Crystal; Space group; Method; Remark; Maximum zone-center phonon frequency (no LO-TO splitting) [cm^-1]
Sr₂Fe₃N₃S₂; Pmc2₁; ML-r2SCAN; without LO-TO splitting; 788
BaIr₂O₆; R3; ML-r2SCAN; without LO-TO splitting; 698
Cu₂ZnSiTe₂Se₂; C2; ML-r2SCAN; without LO-TO splitting; 378
BaAgTiTaO₆; F-43m; ML-HSE06; without LO-TO splitting; 873
MoSO₆; Pbcn; ML-PBEsol+U; without LO-TO splitting; 1254
Zr4Ni3H2O12; P-4; ML-r²SCAN+U+rVV10; without LO-TO splitting; 3075
NiMo₂O₅; Cmcm; ML-PBEsol+U; without LO-TO splitting; 765
kesterite Ag₂ZnGeSe₄; -; ML-r²SCANh; without LO-TO splitting; 267
YCuO2; C2/m; ML-r²SCAN+U; without LO-TO splitting; 684
ordered Zn₂In₀.₇₅Ga₁.₂₅O₅; P1; ML-r2SCAN; without LO-TO splitting; 683
YGaIn₄; Cmcm; ML-r2SCAN; without LO-TO splitting; 189
NaVO₂(SeO₄); P2₁2₁2₁; ML-r2SCAN; without LO-TO splitting; 1037